# ML estimates for real and hypothetical materials

Crystal; Space group; Functional; Remark; Highest Γ-point phonon frequency [cm-1]
AlSi3N5; R3m; ML-r²SCAN; without LO-TO splitting; 1110
Zn2La2O5; Cmce; ML-HSE06; without LO-TO splitting; 642
In2GeTeSe3; P2_1; ML-r2SCAN+rVV10; without LO-TO splitting; 252
Ge2W9O27; Cm; ML-r2SCAN+U; without LO-TO splitting; 989
BaF4; R-3m; ML-r²SCAN; without LO-TO splitting; 514
NaPb2ReO6; Pa-3; ML-r²SCAN; without LO-TO splitting; 855
KLuZnS3; Cmcm; ML-HSEsol; without LO-TO splitting; 348
Sr5Ru4O15; P1; ML-HSE06; without LO-TO splitting; 807
ScGeO2(BO3); P2_1/c; ML-r2SCAN0; without LO-TO splitting; 1395
Ir3CrO8; P6_3mc; ML-r²SCAN; without LO-TO splitting; 712
V2Rh; Fd-3m; ML-r²SCAN; without LO-TO splitting; 334
ZrPbF6; P2/c; ML-PBE0; without LO-TO splitting; 559
marcasite-type osmium diantimonide; -; ML-r²SCAN; without LO-TO splitting; 238
CdFeScO4; Imma; ML-r2SCAN+U; without LO-TO splitting; 645
Nd4GdSi5O17; Imm2; ML-r²SCAN; without LO-TO splitting; 1049
K2TeS4; C2/m; ML-r2SCANh; without LO-TO splitting; 461
Ta3Ir4; Immm; ML-r²SCAN; without LO-TO splitting; 200
Si3GeBTeSe; P-1; ML-r2SCAN+rVV10; without LO-TO splitting; 778
Sr6V7O16; I-43d; ML-r²SCAN; without LO-TO splitting; 747
MoTe2O7; P2_1/c; ML-r²SCAN; without LO-TO splitting; 945
pyrochlore ytterbium ruthenate; -; ML-PBEsol+U; without LO-TO splitting; 703
BeHgGe2As4; I-42m; ML-r²SCAN; without LO-TO splitting; 488
MgBaSe2; R3m; ML-r²SCAN; without LO-TO splitting; 281
LiNb2O5; P4_2/m; ML-r2SCAN+U; without LO-TO splitting; 862